Surrogate-model predictions

ML-predicted r²SCAN+rVV10 gives R-3m CaCN2(01-12) on R-3 La4Ti3O12(01-12) a separation work of 0.84 J m-2. ML-predicted r²SCAN+rVV10 predicts that Fm-3m Be2C(111) on Immm Na2PtO2(011) has a separation work of 0.77 J m-2. ML-predicted r²SCAN+rVV10 gives V3Sb(110) on Dy(10-11) a separation work of 3.35 J m-2. ML-predicted r²SCAN+rVV10 gives ZnSe(100) on SnF4(001) a separation work of 0.5 J m-2.